A fitted model's guesses for real and hypothetical materials (not calculations).

## 1L-HfS₂ supported on PdTe₂
ML-r2SCAN+rVV10 with HSE06 band edges results
remark: this method failed a lab check
n-type barrier height: 0.3 eV

## 1L-InSe supported on Re(0001)
ML-r2SCAN+rVV10 with HSE06 band edges results
remark: this method failed a lab check
n-type barrier height: 0.7 eV

## monolayer Sb2Te3 on TiC(100)
ML-r2SCAN+rVV10 with HSE06 band edges results
remark: this method failed a lab check
n-type barrier height: 0.0 eV

## 1L-GeSe supported on Sb(0001)
ML-r2SCAN+rVV10 with HSE06 band edges results
remark: this method failed a lab check
n-type barrier height: 1.0 eV

## 1L-PdSe₂ supported on Re(101̄0)
ML-r2SCAN+rVV10 with HSE06 band edges results
remark: this method failed a lab check
n-type barrier height: 1.3 eV

## monolayer Bi2Te3 on Td-WTe2
ML-r2SCAN+rVV10 with HSE06 band edges results
remark: this method failed a lab check
n-type barrier height: -0.3 eV

## 1L-ZrSe₂ supported on Sb(011̄2)
ML-r2SCAN+rVV10 with HSE06 band edges results
remark: this method failed a lab check
n-type barrier height: 0.2 eV

## 1L-ZrS₃ supported on Cu₃Au(111)
ML-r2SCAN+rVV10 with HSE06 band edges results
remark: this method failed a lab check
n-type barrier height: 0.1 eV

## monolayer GaTe on TiC(100)
ML-r2SCAN+rVV10 with HSE06 band edges results
remark: this method failed a lab check
n-type barrier height: 0.9 eV

## 1L-WS₂ supported on NbS₂
ML-r2SCAN+rVV10 with HSE06 band edges results
remark: this method failed a lab check
n-type barrier height: 2.0 eV

## 1L-GeS supported on NiSi₂(111)
ML-r2SCAN+rVV10 with HSE06 band edges results
remark: this method failed a lab check
n-type barrier height: 1.1 eV

## 1L-InSe supported on 1T-TaSe₂
ML-r2SCAN+rVV10 with HSE06 band edges results
remark: this method failed a lab check
n-type barrier height: 0.8 eV

## 1L-GeS supported on Rh(110)
ML-r2SCAN+rVV10 with HSE06 band edges results
remark: this method failed a lab check
n-type barrier height: 1.0 eV

## 1L-InSe supported on NiSi₂(111)
ML-r2SCAN+rVV10 with HSE06 band edges results
remark: this method failed a lab check
n-type barrier height: 0.5 eV

## monolayer MoTe2 on CoSi2(111)
ML-r2SCAN+rVV10 with HSE06 band edges results
remark: this method failed a lab check
n-type barrier height: 1.1 eV

## 1L-WSSe (Se side down) supported on Mo(111)
ML-r2SCAN+rVV10 with HSE06 band edges results
remark: this method failed a lab check
n-type barrier height: 0.8 eV

## monolayer Bi2Se3 on Au(100)
ML-r2SCAN+rVV10 with HSE06 band edges results
remark: this method failed a lab check
n-type barrier height: -0.7 eV

## 1L-GaSe supported on HfSiS
ML-r2SCAN+rVV10 with HSE06 band edges results
remark: this method failed a lab check
n-type barrier height: 1.4 eV

## 1L-SnS₂ supported on Y(101̄0)
ML-r2SCAN+rVV10 with HSE06 band edges results
remark: this method failed a lab check
n-type barrier height: 0.6 eV

## monolayer GaSe on TiN(100)
ML-r2SCAN+rVV10 with HSE06 band edges results
remark: this method failed a lab check
n-type barrier height: 0.3 eV

## 1L-ZrS₂ supported on Rh(111)
ML-r2SCAN+rVV10 with HSE06 band edges results
remark: this method failed a lab check
n-type barrier height: 0.6 eV

## 1L-ZrS₂ supported on NbC(100)
ML-r2SCAN+rVV10 with HSE06 band edges results
remark: this method failed a lab check
n-type barrier height: 0.3 eV

## 1L-GeS supported on PdBi₂
ML-r2SCAN+rVV10 with HSE06 band edges results
remark: this method failed a lab check
n-type barrier height: 0.8 eV

## 1L-ZrS₂ supported on Co(0001)
ML-r2SCAN+rVV10 with HSE06 band edges results
remark: this method failed a lab check
n-type barrier height: 0.4 eV

## 1L-PtTe₂ supported on VS₂
ML-r2SCAN+rVV10 with HSE06 band edges results
remark: this method failed a lab check
n-type barrier height: 0.9 eV

## monolayer ZrS2 on AuAl2(111)
ML-r2SCAN+rVV10 with HSE06 band edges results
remark: this method failed a lab check
n-type barrier height: 0.4 eV

## 1L-MoSe₂ supported on Nb₂CS₂
ML-r2SCAN+rVV10 with HSE06 band edges results
remark: this method failed a lab check
n-type barrier height: 1.6 eV

## monolayer ZrNCl on CoSi2(110)
ML-r2SCAN+rVV10 with HSE06 band edges results
remark: this method failed a lab check
n-type barrier height: 0.3 eV

## 1L-PtSe₂ supported on NbC(100)
ML-r2SCAN+rVV10 with HSE06 band edges results
remark: this method failed a lab check
n-type barrier height: 0.5 eV

## monolayer MoSSe (S side down) on Fe(110)
ML-r2SCAN+rVV10 with HSE06 band edges results
remark: this method failed a lab check
n-type barrier height: 0.6 eV

## 1L-SnO supported on Y(101̄0)
ML-r2SCAN+rVV10 with HSE06 band edges results
remark: this method failed a lab check
n-type barrier height: 1.7 eV

## 1L-ZrNCl supported on TiN(110)
ML-r2SCAN+rVV10 with HSE06 band edges results
remark: this method failed a lab check
n-type barrier height: -0.2 eV